Estimates for ideal, clean interfaces

| crystal | theory | W_sep [J m-2] |
|---|---|---|
| I41/amd Mo2N(101) on Pm-3m LaMg(111) | estimated r2SCAN+rVV10 | 3.19 |